Estimates, from a fitted model

# ML-estimated Debye temperature [K]; ML-estimated bulk modulus K [GPa]; ML-estimated atomic volume [Å³]; ML-estimated Young modulus [GPa]; ML-estimated formation enthalpy [eV/atom]
Ti1.47Ni2Sn1.53: 356, 140, 15.8, 168, -0.49
Ho26In9Fe8: 218, 64, 25, 83, -0.38
monoclinic Eu7Sn3 [P2_1/m, #11]: 172, 29, 35, 45.5, -0.72
CuRh2Te0.1Se3.9: 196, 100, 19.2, 63, -0.44
LaSi5Pd: 400, 110, 18.2, 131, -0.49
V3LiS8: 330, 51, 17.8, 63, -0.94
Fe3GeIr: 306, 180, 12.9, 188, -0.19
SbSeCo4: 294, 120, 14.2, 119, -0.13
ErSn2Ru: 244, 100, 21, 116, -0.58
SBi2: 156, 46, 29, 46.5, -0.19
Ba(TiGe)2: 289, 62, 23, 99, -0.62
Ag8TiP4: 224, 90, 17.3, 79, -0.14
YAsPt: 264, 120, 19.9, 133, -1.26
tetragonal SrNiS2 [P4/nmm, #129]: 333, 51, 20, 73, -1.36
CuGeSe3: 202, 33, 23, 41.8, -0.32
TaGePt: 253, 210, 15.7, 156, -0.51
CsCaP: 198, 25, 34, 31.8, -0.98
NdLiFe2B7: 705, 170, 9.5, 310, -0.45
P3V2Ga4: 398, 110, 16.0, 169, -0.52
CaPrNiO4: 433, 140, 12.3, 162, -2.70
ZrMnGe2: 407, 130, 16.1, 190, -0.58
Ir7Zr3: 309, 260, 16.2, 340, -0.73
Sr28W11: 132, 17, 42, 21.0, 0.22
orthorhombic P3Mo [Cmcm, #63]: 565, 160, 15.2, 246, -0.45